Values estimated by a neural network for known or invented materials (not calculations):

* magnesium manganese oxide (MgMn$_2$O$_8$) (space group P$\bar{3}$m1, #164), (0001) surface: ML-r²SCAN+rVV10 ionization energy 8.86 eV
* P6$_3$/mmc MnSb(10$\bar{1}$0) deposited on Pm$\bar{3}$m FeRh(100): ML-r²SCAN+rVV10 (remark: this method failed a lab check) W$_{sep}$ 2.63 J/m²
* dicalcium stannide (space group P6$_3$/mmc, #194): ML-r2SCAN shear modulus 24.2 GPa
* MoScBC (space group Cmcm, #63), migration of the B vacancy, path: the easiest: ML-r²SCAN on a learned potential's paths E$_m$ 2.24 eV
* a-SiO$_2$/Ba$_3$Mo interface: ML-r2SCAN (remark: a learned potential made the glass; this method failed a lab check) effective work function (EWF) 2.82 eV
* π-terbium borate (space group C2/c, #15), (131) surface: an ML model of the study of adsorption in HSE06+D4 (starting from r²SCAN's structures) HSE06-D4 adsorption energy of H$_2$O -1.08 eV
* a-Al$_2$O$_3$/Si$_3$Al interface: ML-r2SCAN (remark: a learned potential made the glass; this method failed a lab check) effective work function (EWF) 3.81 eV
* silver indium ditelluride (space group P$\bar{4}$m2, #115), (112) surface, from the bulk band edges: ML-HSE06 ionization energy 5.36 eV